Q: What does ML-DFT-r2SCAN give for amorphous Si₀.₈₇Al₀.₁₃O₁.₁₃₄N₀.₅₃₄ (remark: a learned potential made the glass)?
A: The estimated energy gap including band tails is 3.9 eV.

Task: estimate the ML-DFT-HSE06 result for amorphous Ge₃₃Si₁₀Se₅₇ (remark: a learned potential made the glass).
Answer: estimated band gap excluding tail states 2.2 eV

Task: estimate the ML-r2SCAN+D3 result for amorphous Sb48Se42Te10 (remark: a learned potential made the glass).
Answer: estimated band gap excluding tail states 1.2 eV

Q: What does ML-r2SCAN+D3 give for amorphous Ge₄₈As₁₀Sb₁₃Se₂₉ (remark: a learned potential made the glass)?
A: The estimated band gap excluding tail states is 1.2 eV.

Task: estimate the ML-DFT-r2SCAN result for amorphous Sr40Al39As21 oxide (remark: a learned potential made the glass).
Answer: estimated energy gap including band tails 3.8 eV

Q: What does ML-DFT-HSE06 give for amorphous 63.9La₂O₃·15.1SiO₂·16.8TiO₂·4.2Ta₂O₅ (remark: a learned potential made the glass)?
A: The estimated energy gap including band tails is 4.9 eV.

Q: What does ML-r2SCAN+D3 give for amorphous Te₂₂S₇₈ (remark: a learned potential made the glass)?
A: The estimated band gap excluding tail states is 1.6 eV.

Q: What does ML-r2SCAN+D3 give for amorphous As22Ge19S59 (remark: a learned potential made the glass)?
A: The estimated band gap excluding tail states is 2.2 eV.

Task: estimate the ML-DFT-r2SCAN result for amorphous Si₀.₈₂Ta₀.₁₈O₁.₄₆₉N₀.₄₁₄ (remark: a learned potential made the glass).
Answer: estimated energy gap including band tails 2.6 eV

Task: estimate the ML-DFT-r2SCAN result for amorphous Al₀.₆₃Si₀.₃₇O₀.₈₆N₀.₅₅ (remark: a learned potential made the glass).
Answer: estimated energy gap including band tails 3.3 eV

Task: estimate the ML-DFT-HSE06 result for amorphous 75SiO₂·17.5Ta₂O₅·7.5Al₂O₃ (remark: a learned potential made the glass).
Answer: estimated energy gap including band tails 5.0 eV

Task: estimate the ML-DFT-HSE06 result for amorphous Si₁₃As₂₅Te₁₇Se₄₅ (remark: a learned potential made the glass).
Answer: estimated band gap excluding tail states 2.1 eV